Machine-learning estimates, not calculations

Task: estimate the surrogate HSE06 result for a complex of S occupying one O site and La occupying one Zr site at nearest-neighbour separation in zircon-type ZrSiO4 (remark: shallow levels aren't counted).
Answer: ε(+3/+1) − E_V 1.2 eV

Q: What does estimated HSE06 give for the Cr_i-Ni_i pair in c-Si (remark: shallow levels aren't counted)?
A: The +1/0 level relative to the VBM is 1.06 eV.

Task: estimate the estimated HSE06 result for an extra, interstitial F atom beside a Cu atom at an interstitial site in wurtzite GaN (P63mc) (remark: shallow levels aren't counted).
Answer: energy of the +1/0 transition above the valence band top 0.94 eV

Task: estimate the ML-HSE06 result for Mn on Al's site next to Sn on Al's site in w-AlN (remark: shallow levels aren't counted).
Answer: thermodynamic 0/-2 level above the valence band 4.93 eV

Q: What does estimated HSE06 give for interstitial H beside a Ge_Al substitution in θ-Al2O3 (remark: shallow levels aren't counted)?
A: The transition level above valence band (+2/0) is 3.43 eV.

Task: estimate the ML-predicted HSE06 result for Ti in place of one Si atom beside Ti at a C site in 4H-SiC (P63mc) (remark: shallow levels aren't counted).
Answer: transition level above valence band (+1/0) 1.04 eV

Q: What does ML-predicted HSE06 give for B on the Zn site next to a Sc_Zn substitution in zinc-blende ZnSe (remark: shallow levels aren't counted)?
A: The ε(+2/0) − E_V is 2.03 eV.

Q: What does ML-estimated HSE06 give for a copper atom at an interstitial site beside copper in place of one scandium atom in bixbyite Sc2O3 (remark: shallow levels aren't counted)?
A: The transition level for -1/-3 relative to the VBM is 5.52 eV.

Q: What does ML-estimated HSE06 give for Ta at a Hf site next to Ti replacing a Hf atom in monoclinic HfO2 (remark: shallow levels aren't counted)?
A: The location of ε(+1/0) above the valence band edge is 3.48 eV.

Q: What does surrogate HSE06 give for a nearest-neighbor pair of a silicon vacancy and nitrogen on the oxygen site in alpha-quartz SiO2 (P3221) (remark: shallow levels aren't counted)?
A: The (-1/-3) level measured from the valence band maximum is 5.39 eV.

Task: estimate the ML-HSE06 result for F at a site normally held by O with the Cu interstitial as its nearest neighbour in rock-salt MgO (remark: shallow levels aren't counted).
Answer: +2/0 thermodynamic level (from VBM) 5.06 eV

Q: What does estimated HSE06 give for substitutional carbon on the fluorine sublattice next to a Mg_Ca substitution in fluorite CaF2 (remark: shallow levels aren't counted)?
A: The (0/-1) level measured from the valence band maximum is 5.28 eV.

Q: What does estimated HSE06 give for a complex of a single Ba atom replacing Ga and the Si_Ga substitutional defect at nearest-neighbour separation in β-Ga2O3 (remark: shallow levels aren't counted)?
A: The ε(+1/0) above the valence band maximum is 1.02 eV.

Q: What does surrogate HSE06 give for an extra F atom between lattice sites immediately neighbouring Sr substituting for Hf in Hf0.5Zr0.5O2 in hafnia's polar orthorhombic form, with Hf and Zr in alternate (001) planes (remark: shallow levels aren't counted)?
A: The ε(0/-1) referenced to the valence band edge is 0.95 eV.

Q: What does ML-predicted HSE06 give for a vacant Zr site directly beside B at a site normally held by Zr in monoclinic ZrO2 (P21/c) (remark: shallow levels aren't counted)?
A: The transition level above valence band (-1/-3) is 2.02 eV.

Q: What does estimated HSE06 give for substitutional Cl on the O site as a nearest neighbour of an extra N atom between lattice sites in rutile GeO2 (remark: shallow levels aren't counted)?
A: The ε(+1/0) above the valence band maximum is 1.76 eV.

Q: What does surrogate HSE06 give for Hf on B's site next to W on B's site in bulk hexagonal BN (remark: shallow levels aren't counted)?
A: The -1/-2 charge-state transition energy above the VBM is 5.41 eV.

Q: What does ML-HSE06 give for a complex of Ca occupying one In site and Al at a site normally held by In at nearest-neighbour separation in bixbyite In2O3 (remark: shallow levels aren't counted)?
A: The transition level above valence band (+2/+1) is 0.13 eV.

Task: estimate the ML-estimated HSE06 result for a complex of Al on the Ti site and Ge substituting for Sr in antiferrodistortive SrTiO3 (remark: shallow levels aren't counted).
Answer: ε(-1/-3) referenced to the valence band edge 3.38 eV

Task: estimate the ML-estimated HSE06 result for Be on Si's site next to interstitial H in zircon-type HfSiO4 (remark: shallow levels aren't counted).
Answer: E(+2/+1) − E_VBM 0.03 eV

Task: estimate the estimated HSE06 result for a single Ti atom replacing Ce next to an empty Ce lattice site in fluorite CeO2 (remark: shallow levels aren't counted).
Answer: thermodynamic -2/-4 level above the valence band 1.64 eV

Q: What does ML-estimated HSE06 give for substitutional Ba on the In site in the first coordination shell of one B atom in place of a host In atom in zinc-blende InP (remark: shallow levels aren't counted)?
A: The position of the 0/-1 level above the VBM is 0.45 eV.

Task: estimate the estimated HSE06 result for one Te atom in place of a host O atom as a nearest neighbour of a single W atom replacing Ga in InGaZnO4 (P2/m) (an ordered alloy) (remark: shallow levels aren't counted).
Answer: E(+2/+1) − E_VBM 2.53 eV

Task: estimate the surrogate HSE06 result for a Cr_i interstitial beside sulfur replacing a nitrogen atom in β-Si3N4 (remark: shallow levels aren't counted).
Answer: -1/-2 thermodynamic level (from VBM) 5.25 eV